At the ML-r²SCAN+rVV10 level, non-crystalline Sn-W-Ga-O (cation ratio Sn:W:Ga = 55:35:10) (remark: a learned potential made the glass) shows a Young's modulus E of 81 GPa.